Estimates, from a fitted model

ML-estimated high-frequency dielectric constant:
DyNbS4 = 8.6
Al0.64In0.13Ga0.2277B0.0023N (space group P6_3mc, hexagonal) = 4.56
Rb1.8S0.85Se0.15 = 3.10
Pb0.84Ge0.16Te = 31.2
Al0.8Ga0.2N = 4.32
Cu2CdSnS1.4Se2.6 = 8.5
K7Cl3O2 = 2.36
YbH3 = 7.3
SrCa2Al2N4 = 4.88
SeF4 = 2.45
IrI3 = 7.2
NaCo1.09Sn0.91O4 = 3.90
Cu1.07Ag0.03Pt0.83Pd0.14Bi0.97S2.96 = 14.2
Sr0.99Ba0.01CoO2.5 = 5.0
Al2CdB2O7 = 2.68
MnI4 = 6.2